ML-r2SCAN gives trigonal Sc3Zr2YP6 (P3m1) a ħω_p,min of 2.65 eV.
ML-r2SCAN gives orthorhombic Pd6La5 (Cmmm) a ħω_p,min of 2.86 eV.
ML-r2SCAN predicts that monoclinic In2Pd8Y (C2/m) has a ħω_p,min of 3.64 eV.
ML-r2SCAN gives orthorhombic Ga2Zr4Ba (Cmmm) a ħω_p,min of 1.89 eV.
ML-r2SCAN predicts that orthorhombic WVAl20Mn9 (Cmcm) has a ħω_p,min of 1.74 eV.
ML-r2SCAN gives hexagonal Mo9Ni6Co6Ti10Ta12 (P63/mmc) a ħω_p,min of 1.66 eV.
ML-r2SCAN predicts that MoCo2Cu (I4/mmm) has a ħω_p,min of 3.41 eV.
ML-r2SCAN predicts that tetragonal Au2PtAg6CuI2F12 (P4/nmm) has a ħω_p,min of 0.21 eV.